These calculated values have been blurred a little, so none is exact

At the approximate HSE06 level, Al on Hf's site next to Y on Zr's site in HfZrO4 in Pc (an ordered alloy) (remark: the host may rearrange around Al_Hf–Y_Zr(0)) shows a ε(0/-2) referenced to the valence band edge of 1.7 eV.

According to approximate HSE06, F on O's site in monoclinic HfO2 in P21/c has a 0/-1 charge-state transition energy above the VBM of 6.05 eV.

At the approximate HSE06 level, a Si_C substitution beside a C atom occupying a Si site in 4H-SiC in P63mc shows a +1/0 charge-state transition energy above the VBM of -0.16 eV.

At the approximate HSE06 level, the 1NN complex of the La-on-Al substitution with one C atom in place of a host O atom in alpha-Al2O3 in R-3c (remark: C_O–La_Al(+6) may not be converged; C_O–La_Al(+4) may not be converged; the host may rearrange around C_O–La_Al(+4); the host may rearrange around C_O–La_Al(+6)) shows a transition level above valence band (+6/+4) of 1.44 eV.